Machine-learning estimates, not calculations

## osmium(10-10) (P6_3/mmc)/zinc oxide (10-10) (P6_3mc) interface
ML-predicted r2SCAN+rVV10 results
remark: this method failed a lab check: work of separation
work of separation: 2.29 J/m²

## I41md TaP(001) on Fm-3m SrO(100)
ML-predicted r2SCAN+rVV10 results
remark: this method failed a lab check: work of separation
work of separation: 1.46 J/m²

## magnesium pyrovanadate (001) (P-1)/thorium(IV) nitride (0001) (R-3m) interface
ML-predicted r2SCAN+rVV10 results
work of separation: 1.42 J/m²

## zinc fluoride (110) (P4_2/mnm)/Ag2GeS3(110) (Cmc2_1) interface
ML-predicted r2SCAN+rVV10 results
work of separation: 0.63 J/m²

## nickel subsulfide (21-31) (R32)/magnesium antimonide (10-11) (P-3m1) interface
ML-predicted r2SCAN+rVV10 results
remark: this method failed a lab check: work of separation
work of separation: 0.66 J/m²

## La10Si8O3(10-10) (P6/mmm)/strontium metaantimonate (11-20) (P-31m) interface
ML-predicted r2SCAN+rVV10 results
remark: this method failed a lab check: work of separation
work of separation: 2.79 J/m²

## Pna21 CdP2(010) on Pnma BaBr2(100)
ML-predicted r2SCAN+rVV10 results
work of separation: 0.65 J/m²

## ZrRu(100) (Pm-3m)/yttrium disilicate (010) (C2/m) interface
ML-predicted r2SCAN+rVV10 results
remark: this method failed a lab check: work of separation
work of separation: 1.74 J/m²

## P-31m CaSb2O6(10-11) on P42/mnm MgF2(101)
ML-predicted r2SCAN+rVV10 results
work of separation: 0.95 J/m²

## boron suboxide (01-12) (R-3m)/lanthanum borate (101) (Pnma) interface
ML-predicted r2SCAN+rVV10 results
work of separation: 1.49 J/m²

## Pd3Te2(110) (Cmcm)/Ag3PSe4(010) (Pmn2_1) interface
ML-predicted r2SCAN+rVV10 results
remark: this method failed a lab check: work of separation
work of separation: 0.83 J/m²

## dinickel boride (110) (I4/mcm)/tin dioxide (110) (P4_2/mnm) interface
ML-predicted r2SCAN+rVV10 results
remark: this method failed a lab check: work of separation
work of separation: 2.04 J/m²